According to ML-RPBE, the (100) surface of Mn5Zr2 (space group C2/c) has an E_ads of COOH (RPBE) of -2.0 eV.
According to ML-RPBE, a (110)-oriented Cr3Mo surface (space group #225) has an adsorption energy of atomic hydrogen at the GGA-RPBE level of -0.7 eV.
At the ML model of the study of adsorption in HSE06 (starting from r2SCAN's structures) level, a (010)-oriented S5Be surface (space group #65) shows a CO adsorption energy (HSE06) of -0.1 eV.
At the ML-RPBE level, a (331)-oriented GaRhSc2 surface (space group #225) shows an E_ads of CO (RPBE) of -1.6 eV.
At the ML model of the study of adsorption in HSE06+D4 (starting from r2SCAN's structures) level, a (10-10)-oriented Rh3Ni3Ti2 surface (space group #155) shows a HSE06-D4 Ead of F of -1.9 eV.
According to ML-DFT (r2SCAN), a (111)-oriented Ir3Os surface (space group #221) has an E_ads of H2O (r2SCAN) of -0.7 eV.
According to ML-DFT (r2SCAN), a (001)-oriented V3Mg4O10 surface (space group #139) has an E_ads(N) from r2SCAN of 2.3 eV.
According to an ML model of the study of adsorption in HSE06+D4 (starting from r2SCAN's structures), the (10-12) surface of Co3Mg (space group P63/mmc) has a HSE06-D4 Ead of O of -1.2 eV.
At the ML model of the study of adsorption in HSE06 (starting from r2SCAN's structures) level, a (211)-oriented MnScB4 surface (space group #55) shows a ΔE_O* (HSE06) of -2.0 eV.
According to an ML model of the study of adsorption in HSE06+D4 (starting from r2SCAN's structures), a (10-12)-oriented Sb2HfAu3 surface (space group #164) has a HSE06-D4 Ead of O of -0.8 eV.
At the ML-DFT (r2SCAN) level, a (110)-oriented InZnPtRh surface (space group #216) shows an E_ads(Cl) from r2SCAN of -1.0 eV.
At the ML-DFT (r2SCAN) level, a (001)-oriented Tl6Ge5Se6S11 surface (space group #2) shows an E_ads of CO (r2SCAN) of -0.2 eV.